These calculated values have been blurred a little, so none is exact

{"formula": "orthorhombic Si2N2O", "case": "Ti in interstitial configuration with charge +2, unpaired electrons: 2", "xc": "approximate r2SCAN", "migration enthalpy (along [0 0 1]) [eV]": 0.41}
{"formula": "orthorhombic YF3", "case": "O_i(-2)", "xc": "approximate r2SCAN", "long-range migration barrier (within the (1 0 0) plane) [eV]": 1.07}